Compound; Method; Remark; Ideal work of separation (W_sep) [J m⁻²]
film of Re(0001) (P6₃/mmc) on CaZn₂As₂(101̄1) (P3̄m1), fit 3; ML-r2SCAN+rVV10; this method failed a lab check; 1.85
film of ThOSe(001) (P4/nmm) on MgB₉N(0001) (R3̄m); ML-r2SCAN+rVV10; this method failed a lab check; 1.03
film of LaAlO₃(101̄4) (R3̄c) on CdP₂(100) (Pna2₁); ML-r2SCAN+rVV10; this method failed a lab check; 0.82
film of GaSb(110) (F4̄3m) on Ba₃V₂O₈(011̄5) (R3̄m); ML-r2SCAN+rVV10; this method failed a lab check; 0.61
Fm-3m SrSe(100) on Fd-3m ZnAl2S4(100); ML-r2SCAN+rVV10; this method failed a lab check; 0.50
film of PtSn(101̄0) (P6₃/mmc) on TiH₂(101) (I4/mmm); ML-r2SCAN+rVV10; this method failed a lab check; 1.48
film of BeP₂(110) (C2/c) on HfO₂(100) (P4₂/nmc); ML-r2SCAN+rVV10; this method failed a lab check; 1.36
film of NiO(100) (Fm3̄m) on Ag₂BaSnSe₄(010) (I222); ML-r2SCAN+rVV10; this method failed a lab check; 0.57
film of GaSe(0001) (P6₃/mmc) on SiO₂(011̄1) (P3₂21); ML-r2SCAN+rVV10; this method failed a lab check; 0.26
film of LiO(101̄2) (P6₃/mmc) on LaCu₂(0001) (P6/mmm); ML-r2SCAN+rVV10; this method failed a lab check; 5.41
film of AuSn₄(110) (Ccce) on InAs(110) (F4̄3m); ML-r2SCAN+rVV10; this method failed a lab check; 0.80
Fm-3m ZrN(100) on Pca21 ZrO2(210); ML-r2SCAN+rVV10; this method failed a lab check; 1.65
film of Cs₂Se₃(010) (Cmc2₁) on CuAlS₂(110) (I4̄2d); ML-r2SCAN+rVV10; this method failed a lab check; 0.41
film of ThCl₄(100) (I4₁/amd) on NiSi₂(110) (Fm3̄m); ML-r2SCAN+rVV10; this method failed a lab check; 0.32
film of C(100) (Fd3̄m) on CaSnF₆(112̄0) (R3̄); ML-r2SCAN+rVV10; this method failed a lab check; 0.62
film of ScF₃(110) (Pm3̄m) on PtSi(101) (Pnma); ML-r2SCAN+rVV10; this method failed a lab check; 0.75
film of ZnSe(110) (F4̄3m) on CaMg₂Sb₂(0001) (P3̄m1), fit 2; ML-r2SCAN+rVV10; this method failed a lab check; 0.56
film of MgWO₄(110) (P2/c) on MgF₂(101) (P4₂/mnm); ML-r2SCAN+rVV10; this method failed a lab check; 1.04
film of AlTi₄N₃(0001) (P6₃/mmc) on AuSn₄(001) (Ccce); ML-r2SCAN+rVV10; this method failed a lab check; 3.20
film of InSe(0001) (P6₃/mmc) on CsPbCl₃(100) (Pm3̄m); ML-r2SCAN+rVV10; this method failed a lab check; 0.23
film of ZnS(110) (F4̄3m) on Mg₂Ge(110) (Fm3̄m); ML-r2SCAN+rVV10; this method failed a lab check; 0.72
I4/mcm Ta2Si(112) on I-42d AgInSe2(101); ML-r2SCAN+rVV10; this method failed a lab check; 2.36
film of Bi₂Ru₂O₇(100) (Fd3̄m) on V₃Sb(100) (Pm3̄n); ML-r2SCAN+rVV10; this method failed a lab check; 4.26
film of HfSe₂(0001) (P3̄m1) on Nd₂S₃(0001) (P3̄m1), fit 2; ML-r2SCAN+rVV10; this method failed a lab check; 0.29